| Crystal | Space group | Method | Result |
|---|---|---|---|
| intermetallic Cu6Ni9Ag5 | P4/mbm | ML-DFT-r2SCAN | absorptive part of the interband relative permittivity at 1.5 eV 21.3 |
| CrPbIrO6 | P42nm | ML-r²SCAN+U | average phonon frequency ⟨ω⟩ 367 cm-1 |
| Ta5Zn3Si2B5 | P-3m1 | ML-DFT-r2SCAN | transverse wave speed cT 3.06 km s⁻¹ |
| SeTi3Bi | C2/m | ML-DFT-r2SCAN | square root of the mean-square Fermi velocity 2.09 ×10⁵ m/s |
| CrFe2CoSbSe2 | Pmc2_1 | ML-DFT-r2SCAN | K/G 1.53 |
| Os3GaSi4 | R3 | ML-DFT-r2SCAN | cohesive energy 6.06 eV per atom |
| BaSrCaWO6 | Cm | ML-DFT-HSE06 | predicted Eg^dir 4.48 eV |
| Y2Zn5Ga3 | Ibam | ML-DFT-r2SCAN | colour parameter L* 77.5 |